Estimated by a model fitted to DFT

According to ML-predicted r2SCAN, interstitially diffusing C in the +2 charge state in SiO2 (α-quartz) has a rate-limiting migration barrier of 1.69 eV.
According to ML-HSE06, rhenium substituting for lanthanum paired with titanium on the lanthanum site in hexagonal La2O3 (remark: shallow levels aren't counted) has a E_C − ε(+2/+1) of 1.74 eV.
At the ML-HSE06 level, substitutional C on the Si site directly beside the P-on-N substitution in β-Si3N4 shows an energy lowering upon pairing, C_Si(-2) + P_N(0) → C_Si–P_N(-2) of 2.49 eV.
According to ML-predicted HSE06, Nb on the Y sublattice as a nearest neighbour of Ba on the Y sublattice in cubic Y2O3 (space group Ia-3) has a binding energy (positive if they attract) (Ba_Y(-1) + Nb_Y(+2) → Ba_Y–Nb_Y(+1)) of 0.81 eV.
According to ML-HSE06, niobium at a zirconium site next to yttrium replacing a silicon atom in zircon (ZrSiO4) has an energy released by the reaction Nb_Zr(+1) + Y_Si(0) → Nb_Zr–Y_Si(+1) of 0.48 eV.
According to ML-predicted hybrid DFT (HSE06), interstitial Cr next to interstitial vanadium (V, which isn't a vacancy) in MgO (space group Fm-3m) has a binding energy E_b (Cr(i)[1+] + vanadium(i)[1+] -> (Cr(i)-vanadium(i))[2+], energy released on pairing) of 0.34 eV.
At the ML-predicted HSE06 level, Te on the O sublattice directly beside Be on the Ge sublattice in quartz-type GeO2 (remark: shallow levels aren't counted) shows a transition level above valence band (+1/0) of 2.41 eV.
According to ML-estimated r2SCAN, Se on O moving with a neighbouring V_O, q = 0 in Sc2O3 (bixbyite) has an energy barrier for diffusion (excluding formation) of 3.21 eV.
According to ML-predicted HSE06, a Fe_i interstitial beside a Cu_i interstitial in α-Al2O3 (remark: shallow levels aren't counted) has a CBM-referenced depth of ε(+3/+2) of 5.3 eV.
At the ML-estimated HSE06 level, Na on Ga's site next to P on O's site in beta-Ga2O3 (remark: shallow levels aren't counted) shows a transition level above valence band (+1/-1) of 2.84 eV.
At the surrogate HSE06 level, a complex of As replacing a C atom and substitutional Mn on the C sublattice in diamond shows a binding energy (positive if they attract) (As_C(0) + Mn_C(-1) → As_C–Mn_C(-1)) of 2.53 eV.
At the surrogate HSE06 level, the Te-on-O substitution with interstitial Cu as its nearest neighbour in baddeleyite-type HfO2 shows a defect-pair binding energy for Te_O(+6) + Cu_i(+2) → Te_O–Cu_i(+8) of -2.08 eV.
At the ML-estimated HSE06 level, the first-neighbour pair formed by the Na-on-Ga substitution and Ta substituting for Ga in crystalline InGaZnO4, with Ga and Zn ordered in rows (remark: shallow levels aren't counted) shows a location of ε(+2/+1) above the valence band edge of 0.1 eV.
According to ML-estimated HSE06, C occupying one Ti site adjacent to C substituting for Ti in anatase TiO2 has a Fermi-level-dependent binding energy at the host's own trapped hole's level of 0.9 eV.
At the ML-predicted HSE06 level, a nickel interstitial beside interstitial nitrogen in silicon shows a complex binding energy with E_F at mid-gap of 0.76 eV.
According to ML-estimated HSE06, the first-neighbour pair formed by Cu substituting for Zr and a single C atom replacing Zr in monoclinic ZrO2 has a complex binding energy with E_F at the host's own trapped hole's level of 0.91 eV.
At the ML-estimated HSE06 level, a nearest-neighbor pair of a Hf atom at an interstitial site and substitutional Ge on the Zr sublattice in HfZrO4 (space group Pc) (an ordered alloy) (remark: shallow levels aren't counted) shows a transition level above valence band (+4/+2) of 3.19 eV.
At the surrogate HSE06 level, Cu on the Ga sublattice in the first coordination shell of Fe substituting for Ga in α-GaN (remark: shallow levels aren't counted) shows a transition level for 0/-1 relative to the VBM of 0.71 eV.
According to ML-estimated HSE06, the V_Ga-Co_i pair in cubic GaAs has a binding energy of the 0 complex of 0.96 eV.
At the ML-HSE06 level, W substituting for Sn beside Fe at a Sn site in tetragonal SnO (remark: shallow levels aren't counted) shows a E_C − ε(+1/0) of 0.09 eV.
At the surrogate HSE06 level, the 1NN complex of substitutional Y on the Ce site with a single C atom replacing O in ceria (CeO2) (remark: shallow levels aren't counted) shows a E(+3/+1) − E_VBM of 2.42 eV.
According to ML-HSE06, substitutional Te on the C site and Al on the Si sublattice side by side in 4H-SiC has a binding energy associated with Al_Si(-1) + Te_C(0) → Al_Si–Te_C(-1) of 0.43 eV.
At the estimated HSE06 level, Na on Zn's site next to Sc on Zn's site in wurtzite ZnO shows an energy released by the reaction Na_Zn(-1) + Sc_Zn(+1) → Na_Zn–Sc_Zn(0) of 0.55 eV.
According to ML-predicted HSE06, Li on B's site next to Sr on B's site in cubic BN (remark: shallow levels aren't counted) has a transition level above valence band (+1/0) of 1.07 eV.